At the ML-r²SCAN level, triclinic AlPSeS3 (space group #1) shows a largest shear component of the piezoelectric strain tensor of 9.6 pC/N.

According to ML-r²SCAN, rhombohedral CdIn4As4Se (space group #160) has a largest shear component of the piezoelectric strain tensor of 1.99 pC/N.

At the ML-r²SCAN level, triclinic GaPSeS3 (space group #1) shows a largest shear component of the piezoelectric strain tensor of 8.3 pC/N.

At the ML-r2SCAN+rVV10 and r2SCAN level, tetragonal Ag4HfS4 (space group #121) shows a largest shear component of the piezoelectric strain tensor of 20.5 pC/N.

At the ML-r2SCAN+rVV10 and r2SCAN level, orthorhombic BaZnSnS4 (space group #40) shows a largest shear component of the piezoelectric strain tensor of 8.5 pC/N.

At the ML-r²SCAN level, orthorhombic SrIn4S7 (space group #31) shows a largest shear component of the piezoelectric strain tensor of 29.1 pC/N.

At the ML-r²SCAN level, monoclinic Ba3Nd3InO10 (space group #8) shows a largest shear component of the piezoelectric strain tensor of 9.7 pC/N.

According to ML-r²SCAN, monoclinic CdZn4Se4S (space group #8) has a largest shear component of the piezoelectric strain tensor of 2.18 pC/N.

At the ML-r²SCAN level, CaZrGe3O9 (space group P-6c2) shows a largest shear component of the piezoelectric strain tensor of 1.35 pC/N.

According to ML-r²SCAN, CdBe(PO4)F (space group Cc) has a largest shear component of the piezoelectric strain tensor of 11.6 pC/N.

At the ML-r2SCAN+rVV10 and r2SCAN level, rhombohedral Sn5Sb10Te12Se8 (space group #160) shows a largest shear component of the piezoelectric strain tensor of 46 pC/N.

At the ML-r²SCAN level, trigonal BaCo2SnSe4 (space group #152) shows a largest shear component of the piezoelectric strain tensor of 9.8 pC/N.